Machine-learning estimates, not calculations

According to ML-predicted r²SCAN+rVV10, the rhombohedral RbHoS2 (10-14)/trigonal Te (10-10) interface has an interfacial work of separation of 0.3 J/m^2. At the ML-predicted r²SCAN+rVV10 level, the hexagonal NiSb (0001)/cubic CuBr (110) interface (remark: this method failed a lab check: work of separation) shows an interfacial work of separation of 1.4 J/m^2. According to ML-predicted r²SCAN+rVV10, the cubic MgPd (100)/TiSi2 (001) (Fddd) interface has an interfacial work of separation of 3.3 J/m^2. According to ML-predicted r²SCAN+rVV10, the cubic Ni (100)/cubic YRh2 (100) interface has an interfacial work of separation of 3.5 J/m^2.